ML-r2SCAN and HSE06 predicts that I2O6Sr [P21, #4] has a total infrared intensity of 4260 km/mol.